Estimated by a model fitted to DFT

Formula & Functional & Remark & W_sep [J m⁻²] \\
\hline
interface between Re(0001) and MgB-terminated aluminium diboride-structured MgB2(10−14) & ML-predicted r2SCAN+rVV10 & this method has passed no lab check, and failed one on pairs that react & 3.3 \\
Pm-3m TmMg(100) on P2/c YTaO4(001) & ML-predicted r2SCAN+rVV10 & this method failed a lab check: work of separation & 2.2 \\
Ccce AuSn4(110) on Fm-3m NbN(100) & ML-predicted r2SCAN+rVV10 & - & 1 \\
AuBr(001) on top of Ca4Sb2O(001) & ML-predicted r2SCAN+rVV10 & - & 0.3 \\
Mg(0001) on top of Ti3Al(0001) & ML-predicted r2SCAN+rVV10 & - & 2.4 \\
F-43m NiMnSb(111) on Pnma Cs2S(101) & ML-predicted r2SCAN+rVV10 & this method failed a lab check: work of separation & 0.7 \\
LaRh(010) on top of TlBiTe2(0001) & ML-predicted r2SCAN+rVV10 & this method failed a lab check: work of separation & 1 \\
P-3m1 Nd2O2Se(0001) on F-43m BeS(111)B & ML-predicted r2SCAN+rVV10 & - & 1.3 \\
interface between Sc(0001) and delafossite-structured PtCoO2(11−20) & ML-predicted r2SCAN+rVV10 & this method has passed no lab check, and failed one on pairs that react & 5.1 \\
TlCl(100) on top of InI(010) & ML-predicted r2SCAN+rVV10 & - & 0.2 \\
tetragonal PbTiO3(100) on top of CuSbS2(001) & ML-predicted r2SCAN+rVV10 & - & 0.6 \\
Fm-3m SnF3(111) on I-42m Cu2ZnSiTe4(103) & ML-predicted r2SCAN+rVV10 & - & 0.4 \\
Y2C(0001) on top of Pd4S(110) & ML-predicted r2SCAN+rVV10 & - & 3.7 \\
Sr4As2O(001) on top of SrCl2(110) & ML-predicted r2SCAN+rVV10 & - & 0.8 \\
LaPb3(111) on top of In(101) & ML-predicted r2SCAN+rVV10 & - & 1.1 \\
Pt2B(0001) on top of CaMg2Sb2(0001) & ML-predicted r2SCAN+rVV10 & this method failed a lab check: work of separation & 2.2 \\